{"compound": "Ge1 In2 Pt3", "space_group": "R-3m, no. 166", "method": "ML-r2SCAN meta-GGA", "heat of formation [eV atom⁻¹]": -0.50}
{"compound": "C15H16N2O2", "space_group": "P-1, no. 2", "method": "ML-r2SCAN+rVV10", "heat of formation [eV atom⁻¹]": -0.14}
{"compound": "Ge1 K1 Lu1 Se3", "space_group": "R3, no. 146", "method": "ML-r2SCAN+rVV10", "estimated band gap [eV]": 1.70}
{"compound": "Ge3 Ni1 Tm3", "space_group": "C2/m, no. 12", "system": "(10-1) facet", "method": "ML-RPBE", "ΔE_N (RPBE) [eV]": -0.66}